Surrogate-model predictions for materials that may not exist

When the (100) surface plane of AlAuSi₂As₄ in I4̄, tetragonal is calculated with ML-r²SCAN+rVV10, the γ_surf is 0.84 J/m2.